Neural-network predictions for real and hypothetical materials:

We ran ML-hybrid DFT (HSE06) on Ge-site Ho in copper cadmium germanium sulfide (Cu2CdGeS4) (I-42m) (remark: further charges may be stable; 4f levels left out) and found that its (+/0) level relative to the valence band maximum is 0.1 eV. We ran ML-hybrid DFT (HSE06) on F-site O in AgNa5F6 (C2/m) (remark: further charges may be stable) and found that its (+/0) level relative to the valence band maximum is 0.5 eV. When Al-site Ti in B1 aluminium nitride is calculated with ML-r2SCAN with HSE06 band edges (remark: further charges may be stable), the (+/0) level relative to the valence band maximum is 2.8 eV. When a H interstitial defect in palladium thiophosphate (Pd3P2S8) (P-3m1) is calculated with ML-hybrid DFT (HSE06) (remark: further charges may be stable), the (+/0) level relative to the valence band maximum is 1.9 eV. When Rb-site Sr in Rb3P11 (Pbcn) is calculated with ML-hybrid DFT (HSE06) (remark: further charges may be stable), the (+/0) level relative to the valence band maximum is 2.2 eV. When Hf-site Ta in ordered Ti0.25Hf0.75O2 (R3) is calculated with ML-hybrid DFT (HSE06) (remark: further charges may be stable), the (+/0) level relative to the valence band maximum is 3.9 eV. We ran ML-hybrid DFT (HSE06) on Hf-site Ge in HfCu2Te2Se (C2/m) (remark: further charges may be stable) and found that its (+/0) level relative to the valence band maximum is 0.0 eV. We ran ML-DD-RSH-CAM on Ag-site Sr in CdCuAgSiTe4 (I-4) (remark: further charges may be stable) and found that its (+/0) level relative to the valence band maximum is 1.3 eV.